However they are worded, all statements below give machine-learned estimates of the named method's results, not calculations or measurements. Some random noise has been added.

When Sc at an interstitial site next to one Ru atom in an interstitial position in zinc-blende ZnTe is treated with ML-estimated HSE06, the neutral binding energy (referenced to the two isolated neutral defects, positive if pairing is favoured) is 1.84 eV.
Property: pair dissociation energy (energy needed to split the neutral pair into isolated neutral defects); system: an extra N atom between lattice sites directly beside Zn substituting for Al in AlN; ML-estimated HSE06 value: 1.7 eV.
If ML-estimated HSE06 is used for a pair of adjacent defects in BN (F-43m) comprising an interstitial Pd atom and one S atom in an interstitial position (remark: all defects neutral), the resulting defect-pair binding energy is 5.7 eV.
The entry for the product of interstitial Pt falling into an empty P lattice site in InP records the ML-estimated HSE06 neutral-state binding energy as about 2.44 eV.
